Estimated by a model fitted to DFT

estimated r2SCAN+rVV10 gives Pna21 CdP2(010) on Pbcm TlF(100) a work of separation of 0.33 J/m².
estimated r2SCAN+rVV10 gives Zr(0001) in contact with YAlO3(001) (remark: this method failed a lab check: a work of adhesion's change between two substrates) a work of separation of 2.37 J/m².
estimated r2SCAN+rVV10 predicts that I41/amd YSi2(001) on Fm-3m Fe3Al(110) has a work of separation of 3.16 J/m².
estimated r2SCAN+rVV10 gives Ir3Si4(100) on top of NbGa3(001) a work of separation of 3.02 J/m².